1. interface between NiSb and Si (110): ML-r2SCAN with HSE06 band edges (remark: this method failed a lab check) electron barrier 0.57 eV
2. interface between LaB6 and H-terminated diamond (100): ML-r2SCAN with HSE06 band edges (remark: this method failed a lab check) electron barrier 4.30 eV
3. interface between NbO and AlGaSb2 (110): ML-r2SCAN with HSE06 band edges (remark: this method failed a lab check) electron barrier 0.63 eV
4. NiAl on 6H-SiC(0001): ML-r2SCAN with HSE06 band edges (remark: this method failed a lab check) electron barrier 1.05 eV
5. interface between Hf5Si3 and Si (110), with B segregation: ML-r2SCAN with HSE06 band edges (remark: this method failed a lab check) electron barrier 0.43 eV
6. interface between TaB and Ga2AsSb (001): ML-r2SCAN with HSE06 band edges (remark: this method failed a lab check) electron barrier 0.19 eV
7. interface between WIr and GaAs (110): ML-r2SCAN with HSE06 band edges (remark: this method failed a lab check) electron barrier 0.51 eV
8. interface between V3Sn and Si (100), with Al segregation: ML-r2SCAN with HSE06 band edges (remark: this method failed a lab check) electron barrier 0.45 eV
9. interface between YZn12 and Ge (100): ML-r2SCAN with HSE06 band edges (remark: this method failed a lab check) electron barrier 0.42 eV
10. interface between ZrRh3 and CdTe (110): ML-r2SCAN with HSE06 band edges (remark: this method failed a lab check) electron barrier 0.08 eV
11. interface between TaPd2 and In2AsP (001): ML-r2SCAN with HSE06 band edges (remark: this method failed a lab check) electron barrier 0.02 eV
12. interface between LuB2 and diamond (110): ML-r2SCAN with HSE06 band edges (remark: this method failed a lab check) electron barrier 4.18 eV